Estimated by a model fitted to DFT

ML-estimated HSE06 predicts that vacancy-mediated hafnium diffusion on the zinc sublattice in zinc-blende ZnTe (F$\bar{4}$3m, #216) (neutral charge state) has a migration barrier of 1.54 eV.